Compound  Space group  Theory  Reciprocal dispersive power
tetragonal Ge2O8SbY  I-4m2, #119  ML-r²SCAN shifted to the HSE06 gap with spin–orbit coupling  34.8
TlAgSr2Br6  R3  ML-r²SCAN+rVV10 shifted to the HSE06 gap  25.1
monoclinic magnesium zinc cadmium telluride MgZnCd3Te5  Cc, #9  ML-r²SCAN+rVV10 with independent particles and G0W0's gap  9.9
N13H21AgO4  P-1  ML-r²SCAN+rVV10 shifted to the HSE06 gap  18.2
trigonal Ge4O9Sn  P321, #150  ML-r²SCAN shifted to the HSE06 gap with spin–orbit coupling  28.3
Mg2MoI4O14  C2/c  ML-r²SCAN shifted to the HSE06 gap  25.0
tetragonal Cu2La3O5S2Sc2  I4/mmm, #139  ML-r²SCAN shifted to the HSE06 gap  9.9
monoclinic BFeO12Se3  P2_1/c, #14  ML-r²SCAN+U shifted to the HSE06 gap  28.6
triclinic C15H8O4  P-1, #2  ML-r²SCAN+rVV10 shifted to the HSE06 gap  10.2
triclinic tin nickel niobium oxide SnNiNb2O8  P-1, #2  ML-r²SCAN+U shifted to the HSE06 gap  25.7
triclinic Co14F6H18N2O2  P-1, #2  ML-r²SCAN+rVV10 shifted to the HSE06 gap  12.6
cubic radium molybdenum oxide Ra3MoO6  Fm-3m, #225  ML-r²SCAN shifted to the HSE06 gap  17.1